Estimates, from a fitted model

# ML-estimated low-frequency dielectric constant; ML-estimated Debye characteristic temperature [K]; ML-estimated heat conductivity [W m⁻¹ K⁻¹]; ML-estimated band gap [electron-volts]
lithium cadmium niobium oxide (LiCdNbO4) is 15, 400, 2.2, 3.92
sodium lithium vanadium oxide (NaLi2VO4) (Pnma, orthorhombic) is 7.1, 512, 3.0, 3.77
Ge2H3O7Tb is 9, 402, 2.3, 5.22
O9Pr2S2 is 11, 408, 2.4, 7.19
Ca2NiO7Si2 is 11, 506, 2.7, 5.19
Ba2YbTaY0.018O5.8588Se0.1812 (Fm-3m, cubic) is 31, 377, 3.0, 3.87
NaI0.99F0.01 (Fm-3m, cubic) is 7.0, 165, 1.5, 5.82
lanthanum cadmium tin oxide (La2CdSnO6) is 19, 376, 3.1, 3.91
SbTe4Y is 22, 173, 4.1, 0.39
In2Se9SmTaTi is 26, 200, 0.63, 0.81
SiTePbO6 (P312) is 20, 400, 3.8, 3.97
Cu3O6Se is 9, 352, 2.9, 2.42
CrLu2O14S2Te2 is 10, 321, 1.7, 3.11
BKO4Ti is 14, 495, 2.8, 3.73
Ga2Zn(SO4)2(WO3)2 is 10, 332, 2.1, 4.05
beryllium europium tantalum oxide (Be3Eu2Ta4O15) is 23, 446, 2.6, 2.56
Al2CaH4S6 is 7.0, 292, 1.6, 4.18
N0.03Ge0.97 is 17, 338, 9, 0.58
B5Ni4O12 is 7.2, 704, 10, 4.16
Bi0.53Y0.47PO4 is 17, 410, 2.2, 4.43
Sr0.51Ca0.49WO4 is 10, 328, 2.8, 4.71
NbO12Ti3YbZn2 is 30, 492, 2.0, 3.07
yttrium tantalum tungsten oxide (YTaW3O10) is 19, 421, 2.9, 1.01
H8NaO20Re4Y is 6.7, 274, 1.7, 3.77